Machine-learning estimates, not calculations

formula & symmetry & case & functional & result \\
\hline
crystalline InGaZnO4, with Ga and Zn ordered in rows & - & F_O-Na_In pair & ML-predicted HSE06 & pair binding energy for a Fermi level at the conduction band's bottom 1.19 eV \\
zinc-blende InP & F-43m & P on In's site next to interstitial vanadium (V, which isn't a vacancy) & ML-estimated DFT-HSE06 & complex binding energy for neutral pair from neutral constituents (> 0 is attractive) 1.54 eV \\
rock-salt MgO & - & Ti_Mg substitution beside Re on the Mg site & ML-HSE06 & binding energy (positive if they attract) (Re_Mg(0) + Ti_Mg(+1) → Re_Mg–Ti_Mg(+1)) 0.51 eV \\
zinc-blende GaSb & - & V_Sb-K_i complex & surrogate HSE06 & energy lowering upon pairing, v_Sb(+1) + K_i(+1) → v_Sb–K_i(+2) 0.43 eV \\
α-quartz SiO2 & - & substitutional As on the Si site directly beside the K interstitial & ML-estimated HSE06 & complex binding energy for total charge +2 -1.13 eV \\
zinc-blende GaAs & - & Ag_Ga-B_Ga complex & ML-HSE06 & binding energy (positive if they attract) (Fermi level at the valence band's top) 0.16 eV \\
rhombohedral LaAlO3 & - & substitutional nitrogen on the oxygen sublattice beside a manganese atom occupying an aluminum site & surrogate HSE06 & binding energy (positive if they attract) (Mn_Al(-1) + N_O(-1) → Mn_Al–N_O(-2)) -0.19 eV \\
diamond & - & nearest-neighbour configuration of an extra Li atom between lattice sites and the S_C substitutional defect & ML-HSE06 & defect-pair binding energy for S_C(+2) + Li_i(+1) → S_C–Li_i(+3) -2.17 eV \\
c-BN & - & Be at a site normally held by B paired with the Hf_B substitutional defect at nearest-neighbour distance & ML-estimated HSE06 & Fermi-level-dependent binding energy at mid-gap 0.83 eV \\
bixbyite In2O3 & Ia-3 & Sc_In-Si_O complex & estimated HSE06 & charge-conserving binding energy for Sc_In(0) + Si_O(0) → Sc_In–Si_O(0) 0.17 eV \\
zinc-blende AlAs & - & 1NN complex of O on the As sublattice with one Cd atom in place of a host Al atom & surrogate HSE06 & binding energy of the neutral pair 2.47 eV \\
monoclinic ZrO2 & P21/c & complex of Hf replacing a Zr atom and a Co_i interstitial & ML-predicted HSE06 & Fermi-level-dependent binding energy at the conduction band's bottom 0.11 eV \\
zinc-blende BAs & - & Sc occupying one B site with a single Zn atom replacing B as its nearest neighbour & surrogate HSE06 & stabilization energy of the pair in Sc_B(0) + Zn_B(+1) → Sc_B–Zn_B(+1) 0.2 eV \\
zinc-blende GaP & - & Zr_Ga-V_P complex & estimated HSE06 & binding energy in the neutral charge state 2.15 eV \\
cubic Sc2O3 & - & Ga on Sc's site next to P on Sc's site & surrogate HSE06 & complex binding energy for total charge -2 0.44 eV \\
diamond cubic Si & - & selenium in place of one silicon atom next to a manganese interstitial & ML-predicted HSE06 & binding energy (positive if they attract) (Se_Si(0) + Mn_i(0) → Se_Si–Mn_i(0)) 1.05 eV \\
SiGe, ordered as zinc blende (the real alloy is random) & - & 1NN complex of one F atom in place of a host Ge atom with the Br-on-Ge substitution & ML-HSE06 & binding energy evaluated at the valence band's top 0.02 eV \\
2H-WSe2 & P63/mmc & substitutional Sr on the W site immediately neighbouring one F atom in place of a host Se atom & ML-estimated HSE06 & defect-pair binding energy for F_Se(0) + Sr_W(-2) → F_Se–Sr_W(-2) 2.26 eV \\
alpha-GaN & - & 1NN complex of Sn occupying one Ga site with interstitial N & ML-predicted HSE06 & binding energy evaluated at the valence band's top -1.33 eV \\
rutile SnO2 & - & complex of the O vacancy and an extra, interstitial Cr atom & ML-predicted HSE06 & binding energy (attraction positive) for v_O(+2) + Cr_i(+3) → v_O–Cr_i(+5) -1.69 eV \\
wurtzite ZnO & - & Mo-on-Zn substitution immediately neighbouring one Cl atom in place of a host O atom & estimated HSE06 & binding energy (positive if they attract) (Cl_O(+1) + Mo_Zn(+3) → Cl_O–Mo_Zn(+4)) -1.76 eV \\
HfO2 & Pca21 & complex of Sn at a Hf site and a Ti_Hf substitution & surrogate HSE06 & complex binding energy, Sn_Hf(0) + Ti_Hf(+1) → Sn_Hf–Ti_Hf(+1) 0.14 eV \\
orthorhombic Si2N2O & - & single Ba atom replacing Si in the first coordination shell of O on the N sublattice & estimated HSE06 & binding energy (positive if they attract) (Ba_Si(-2) + O_N(-1) → Ba_Si–O_N(-3)) 0.4 eV \\
θ-Al2O3 & - & complex of Ga in place of one Al atom and a N atom at an interstitial site & ML-predicted HSE06 & binding energy (positive if they attract) (Ga_Al(0) + N_i(+1) → Ga_Al–N_i(+1)) -0.02 eV \\